Estimates, from a fitted model

# ML-estimated Debye temperature Θ_D [K]; ML-estimated enthalpy of formation from the elements [eV/atom]; ML-estimated volume per atom V₀ [Å³]
Ba0.05Pd0.95: 264 -0.10 16.0
SnCdSb2: 197 -0.05 34
Ta7Si8Ir3: 391 -0.67 14.8
ScFeP2: 541 -1.05 14.4
HfAsS: 344 -1.31 18.3
NdSc2Si2: 401 -0.86 21
YAsAu: 250 -1.00 21
Mo6H6C: 503 -0.02 8.7
Co0.7Ni0.3: 463 -0.03 11.0
BiPtEr: 207 -1.06 24
LaAg0.81Ga2Au0.19: 275 -0.56 21
CuGe2As3: 311 -0.06 22
Cd1.01Co0.495Zr0.396Hf0.099: 265 -0.22 18.2
osmium trioxide: 381 -0.96 12.6
LaPd1.82Ge0.18: 202 -0.88 20
NbGePt2: 171 -0.56 15.6
Rh4Nd3Ge13: 303 -0.62 18.5
Cs2Ni0.25Pd0.75S: 127 -0.89 34
FeBa2IO6: 335 -2.04 14.9
Ta2V2.78Si1.22: 388 -0.39 14.7
Ga5IrDy: 323 -0.58 17.9
CoSmP: 347 -1.13 17.6
CuCd10Zr3: 236 -0.17 21
Sn0.2Se0.8Te0.1Pb0.9: 173 -0.43 29